Estimated by a model fitted to DFT

Compound, Theory, Remark, Work of separation per unit area [J m⁻²]
CoPt(001) grown on LiF(100), ML-r2SCAN+rVV10, this method failed a lab check: work of separation, 0.88
bcc W(111) grown on SrWO4(001), ML-r2SCAN+rVV10, this method failed a lab check: work of separation, 1.8
TiRe(110) grown on Gd2O3(110), ML-r2SCAN+rVV10, this method failed a lab check: work of separation, 2.4
Ir(100) grown on YbIn(100), ML-r2SCAN+rVV10, -, 4.11
MgO(100) grown on MgGeP2(001), ML-r2SCAN+rVV10, -, 0.35
P63/mmc Er(10-11) on I4/mcm CoSn2(100), ML-r2SCAN+rVV10, -, 2.76
Hf(0001) grown on hexagonal NbN(10-11), ML-r2SCAN+rVV10, -, 4.19
CuPN2(100) grown on GeSe(100), ML-r2SCAN+rVV10, -, 1.72